Estimates for ideal, clean interfaces

NaCl(100) on ScPdSb(100)
functional: ML-estimated r2SCAN+rVV10
work of separation: 0.41 J m-2

Pm-3m LaSn3(100) on P3221 CaIr2P2(10-10)
functional: ML-estimated r2SCAN+rVV10
remark: this method failed a lab check: work of separation
work of separation: 1.91 J m-2

Fm-3m NbN(100) on F-43m AlAs(100)
functional: ML-estimated r2SCAN+rVV10
remark: this method failed a lab check: work of separation
work of separation: 1.29 J m-2

Bi(0001) on MgF2(110) (rutile structure)
functional: ML-estimated r2SCAN+rVV10
remark: this method failed a lab check: a work of adhesion's change between two substrates
work of separation: 0.25 J m-2